{"formula": "MgPt5Al2", "sg": "#139", "xc": "ML-r2SCAN", "heat of formation [eV/atom]": -0.93}